Machine-learning estimates, not calculations

Within ML-estimated HSE06, interstitial Na next to interstitial Ni in ferroelectric orthorhombic HfO2 (remark: shallow levels aren't counted) is found to have a transition level above valence band (+2/+1) of 3.02 eV.
A single O vacancy immediately neighbouring Ni substituting for Zr in monoclinic ZrO2 was studied in ML-estimated HSE06 (remark: shallow levels aren't counted), where its +1/0 level relative to the VBM equals 1.21 eV.
One Ga atom in place of a host C atom and the Fe interstitial side by side in 3C-SiC [F-43m] was studied in surrogate HSE06 (remark: shallow levels aren't counted), where its thermodynamic charge transition level (+1/0) from the valence band equals 1.31 eV.